Surrogate-model predictions for known or invented materials (not simulated directly)

| formula | symmetry | theory | result |
|---|---|---|---|
| lithium calcium plutonium chloride (Li2CaPuCl8) | P-1 | ML-r2SCAN+rVV10 | electron mass parallel to the c-axis 12.6 m0 |
| intermetallic AuNi2 | Pnnm | ML-r²SCAN | ρλ 8.8 ×10⁻¹⁶ Ω m² |